These calculated values have been blurred a little, so none is exact

[approximate HSE06] 4H-SiC, B_C-Be_Si pair (remark: B_C–Be_Si can rearrange into a lower defect): complex binding energy, B_C(-1) + Be_Si(-2) → B_C–Be_Si(-3) = -1.6 eV
[approximate HSE06] theta-Al2O3 in C2/m, Mg_Al-Si_Al complex: binding energy (positive if they attract) (Mg_Al(-1) + Si_Al(-1) → Mg_Al–Si_Al(-2)) = -0.44 eV
[approximate HSE06] zinc-blende InP, carbon in place of one phosphorus atom next to a Sn_In substitution: binding energy of the 0 complex = 0.66 eV
[approximate HSE06] α-GaN, Ga vacancy as a nearest neighbour of P substituting for N (remark: P_N–v_Ga can rearrange into a lower defect): binding energy (positive if they attract) (P_N(0) + v_Ga(-1) → P_N–v_Ga(-1)) = 2.82 eV
[approximate HSE06] monoclinic HfO2, nearest-neighbor pair of a Zr atom occupying a Hf site and Si on the Hf site: binding energy of the pair in charge state -1 = 0.2 eV
[approximate HSE06] wurtzite AlN, scandium replacing an aluminum atom beside scandium in place of one aluminum atom: complex binding energy, Sc_Al(0) + Sc_Al(0) + e⁻ → Sc_Al–Sc_Al(-1) = 0.1 eV
[approximate HSE06] Hf0.5Zr0.5O2 in hafnia's polar orthorhombic form, with Hf and Zr in alternate (001) planes, Sr_Hf substitutional defect paired with the La-on-Zr substitution at nearest-neighbour distance: neutral complex dissociation energy = 0.29 eV